crystal  symmetry  functional  remark  result
Si3Ni8Sb3P2  Pm  ML-DFT (r2SCAN)  -  ωp 4.12 eV
Rh3Al on an a-Al2O3 substrate  -  ML-DFT (r2SCAN)  a learned potential made the glass  W_sep (unrelaxed) 1.68 J/m²
R-3 calcium hexafluoroplatinate (11-20) on top of C2/c tantalum pentoxide (100)  -  ML-r2SCAN+rVV10 with HSE06 band edges  -  VBO (CaPtF6 relative to Ta2O5) -0.79 eV
β-Ga1.75Al0.25O3–β-Al1.25In0.25Ga0.5O3 heterointerface, (010) orientation, at the in-plane lattice constant of β-Al0.75In0.25GaO3  -  an ML model of a dielectric-dependent hybrid + SOC  this method failed a lab check  VBO (β-Al0.25Ga1.75O3 relative to β-Al1.25In0.25Ga0.5O3) 0.18 eV